Estimates for ideal, clean interfaces

{"formula": "Ti₃InN(110) (Pm3̄m) on top of In(101) (I4/mmm)", "xc": "ML-r²SCAN+rVV10", "work of separation (WoS) [J/m²]": 2.79}
{"formula": "P63/mmc Tc(0001) on Immm Li2PdO2(001)", "xc": "ML-r²SCAN+rVV10", "remark": "this method failed a lab check: work of separation", "work of separation (WoS) [J/m²]": 1.23}